Approximate values from a learned model for materials that may not exist (not calculations)

According to ML-HSE06 hybrid DFT, the HfO₂(111) surface in P4₂/mnm (from the bulk band edges) has an ionization potential of 7.97 eV. At the ML-r2SCAN+rVV10 level, the (001) surface plane of Nb₃O₆(AsO₄) in P4̄m2 (from the bulk band edges) shows an ionization potential of 8.54 eV. According to ML-HSE06 hybrid DFT, the Cs₃RbPb₂Si₂(112) surface in I4̄c2 (from the bulk band edges) has an ionization potential of 2.28 eV. At the ML-r2SCAN+U level, the CaNbF₆(011) surface in P1̄ (from the bulk band edges) shows an ionization potential of 4.99 eV. At the ML-r2SCAN meta-GGA level, the SnBr₄·5H₂O(001) surface in C2/c (from the bulk band edges) shows an ionization potential of 7.06 eV. At the ML-HSE06 hybrid DFT level, the Ca₂MgTeO₆(101̄) surface in P2₁/c (from the bulk band edges) shows an ionization potential of 7.88 eV. At the ML-HSE06 hybrid DFT level, the AgCd₂GaS₄(001) surface in I4̄2m (from the bulk band edges) shows an ionization potential of 6.02 eV. At the ML-HSE06 hybrid DFT level, the Al₄Ti₃O₁₂(100) surface in Cmc2₁ (from the bulk band edges) shows an ionization potential of 8.15 eV. According to ML-r2SCAN meta-GGA, the Sr₅HfReAuO₁₁(310) surface in Cm (from the bulk band edges) has an ionization potential of 4.33 eV. According to ML-r2SCAN+U, the Co₃SiO₄F₂(100) surface in Pnma (from the bulk band edges) has an ionization potential of 6.70 eV. According to ML-HSE06 hybrid DFT, the SrSn₂Se₅(011) surface in Pccn (from the bulk band edges) has an ionization potential of 6.05 eV. According to ML-r2SCAN+U, the FeAlF₆(101̄0) surface in P3̄1c (from the bulk band edges) has an ionization potential of 11.33 eV. According to ML-r2SCAN meta-GGA, the (101̄) surface plane of vaterite CaCO₃ (C2 model) (from the bulk band edges) has an ionization potential of 6.55 eV. At the ML-HSE06 hybrid DFT level, the GeV₂O₇(201) surface in Pnma (from the bulk band edges) shows an ionization potential of 9.90 eV. At the ML-HSE06 hybrid DFT level, the C₅H₇BrO₂(011) surface in P2₁2₁2₁ (from the bulk band edges) shows an ionization potential of 6.80 eV. At the ML-HSE06 hybrid DFT level, the (100) surface plane of Ca₂MnTi₂Si₃O₁₂(OH) in P2₁/m (from the bulk band edges) shows an ionization potential of 6.18 eV. At the ML-r2SCAN meta-GGA level, the ZnMoS₄(011̄) surface in P1̄ (from the bulk band edges) shows an ionization potential of 5.95 eV. At the ML-HSE06 hybrid DFT level, the SrFeMo₂F₁₀(012̄) surface in P1̄ (from the bulk band edges) shows an ionization potential of 5.83 eV. According to ML-HSE06 hybrid DFT, the Y₂Si₃As₆S₁₈(0001) surface in P6̄ (from the bulk band edges) has an ionization potential of 6.54 eV. According to ML-HSE06 hybrid DFT, the TiSe₃(101̄) surface in P2₁/m (from the bulk band edges) has an ionization potential of 5.09 eV. At the ML-r2SCAN meta-GGA level, the C₂H₄N₄O₃S(103̄) surface in P2₁/c (from the bulk band edges) shows an ionization potential of 7.05 eV. At the ML-r2SCAN meta-GGA level, the BaSnO₃(012) surface in P2₁2₁2₁ (from the bulk band edges) shows an ionization potential of 5.75 eV. According to ML-HSE06 hybrid DFT, the BaSF₆(011̄2) surface in R3̄m (from the bulk band edges) has an ionization potential of 7.62 eV. According to ML-HSE06 hybrid DFT, the double perovskite Sr₂ZnMoO₆(112) surface in I4/m (from the bulk band edges) has an ionization potential of 7.31 eV. According to ML-r2SCAN+U, the MnCrVO₆(001) surface in P4̄2₁m (from the bulk band edges) has an ionization potential of 6.31 eV. According to ML-HSE06 hybrid DFT, the Bi₄TeS₅(201) surface in C2/m (from the bulk band edges) has an ionization potential of 5.76 eV. At the ML-HSE06 hybrid DFT level, the CaTi₄(PO₄)₆(101̄1) surface in R3̄ (from the bulk band edges) shows an ionization potential of 9.53 eV. According to ML-HSE06 hybrid DFT, the BiYO₃(100) surface in Pnma (from the bulk band edges) has an ionization potential of 6.01 eV. At the ML-r2SCAN meta-GGA level, the Ga₇AsN₈(312̄) surface in Cm (from the bulk band edges) shows an ionization potential of 5.53 eV. At the ML-HSE06 hybrid DFT level, the Mg₇Cd₃Zn₂As₈(111) surface in Pmm2 (from the bulk band edges) shows an ionization potential of 4.41 eV. According to ML-HSE06 hybrid DFT, the C₁₆H₁₂NiO₁₂(110) surface in P1̄ (from the bulk band edges) has an ionization potential of 6.78 eV. According to ML-r2SCAN meta-GGA, the (100) surface of PtO2 in Pnnm (from the bulk band edges) has an ionization potential of 7.52 eV.